crystal	space group	system	theory	remark	result
CdZn2P2	P42/nmc	-	ML-r2SCAN	-	ΔEf -0.2 eV/atom
solid solution of scandium in tungsten at a temperature of 650 K	-	-	ML-r2SCAN	-	Gibbs energy of GB segregation -0.7 eV
Cs2Cd7Se15S	P4/mbm	-	ML-r2SCAN+rVV10	-	compression modulus 36 GPa
La4Nb2Si2Ir2I3	Pmmn	-	ML-r2SCAN+rVV10	-	plasma energy ħω_p 2.1 eV
ErMoO4Cl	P21/c	dysprosium-for-erbium substitution, defect formation energy minimized over growth conditions	ML-r2SCAN with HSE06 band edges	further charges may be stable	defect formation energy E^f for a mid-gap Fermi level 0.2 eV
Zr(0001) on ZnF2(110) (rutile structure)	-	-	ML-r2SCAN+rVV10 with HSE06 band edges	-	n-SBH 1.1 eV
PrOs4Si2	Cmmm	-	ML-r2SCAN	-	plasma energy ħω_p 4.1 eV
TaW2I2(112)	P4/mmm	-	ML-r2SCAN	-	workfunction 4.0 eV
Au(001)/TaC(001) stack	-	-	ML-r2SCAN+rVV10	this method failed a lab check	reversible work per unit area to separate the interface into two free surfaces 2.0 J/m^2
3C-silver	-	dilute La dopant	ML-r2SCAN	-	heat of solution with respect to the pure elemental solute 0.0 eV
GdTl3	Pm-3m	-	ML-PBEsol	-	room-temperature resistivity 21 micro-ohm cm
glassy S-Te-Sn (33 at.% Te and 10 at.% Sn, balance S)	-	-	ML-r2SCAN with HSE06's shift	a learned potential made the glass; this method failed a lab check	estimated E_Tauc 0.9 eV
PdPt2Ag12Au21	Pmmm	-	ML-PBEsol	-	compression modulus 157 GPa
Nb2Fe(101)	I4/mmm	-	ML-PBEsol	-	workfunction 3.7 eV
Sr4Ga4IrPd6	P-421c	-	ML-PBEsol	-	estimated band gap 0.0 eV
Sr2Cu2AsP	P-6m2	-	ML-r2SCAN	-	plasma energy ħω_p 0.8 eV
Re(0001)/WO3(010) stack	-	-	ML-r2SCAN+rVV10 with HSE06 band edges	-	n-SBH 0.0 eV
GeSeS	C2/c	F on Se's site, in the growth that favours it most	ML-r2SCAN+rVV10 with HSE06 band edges	further charges may be stable	defect formation energy E^f for a mid-gap Fermi level 1.2 eV
Ba2Sr6Pd	P1	-	ML-r2SCAN	-	compression modulus 12 GPa
Mo2FeBe2(110)	P4/mbm	-	ML-r2SCAN	-	surface formation energy 3.2 J/m^2
Bi	C2/m	dilute In solute	ML-r2SCAN+rVV10	-	heat of solution with respect to the pure elemental solute 0.2 eV
Nb3Pt2	P4/mbm	-	ML-r2SCAN	-	room-temperature resistivity 55 micro-ohm cm
Gd3InO	Pm-3m	-	ML-r2SCAN	-	ΔEf -1.5 eV/atom
Rh2Sb on AlP(110)	-	-	ML-r2SCAN	-	interfacial energy 0.4 J/m^2